These calculated values have been blurred a little, so none is exact

With approximate r2SCAN, we obtain for interstitial Ag in the +2 charge state in LaAlO3 [R-3c] (rhombohedral, unpaired electrons: 1) a hopping barrier for long-range diffusion (in all three dimensions) of 1.85 eV.
Calculations on W(i) in charge state +6 in β-Ga2O3 with approximate r2SCAN (remark: r2SCAN's barrier changed by +0.30 eV from the smaller supercell to the larger, so it may not be converged in the cell's size; The r2SCAN search in 90 sites also met a path whose top is at only about 1.7 eV) yield an energy barrier for diffusion (excluding formation) (along [0 1 0]) of 1.91 eV.
With approximate DFT-r2SCAN, we obtain for interstitial vanadium diffusion in zinc-blende ZnS (2+ charge state, unpaired electrons: 3) (remark: By the program's test, r2SCAN's top is a crossing of two electronic states, and not a smooth saddle) a 3D migration barrier of 1.39 eV.
With approximate HSE06, we obtain for the Ta_Ge-V_Ge pair, q = -3 in GeO2 [P42/mnm] (rutile) a migration enthalpy (along [0 0 1]) of 4.11 eV.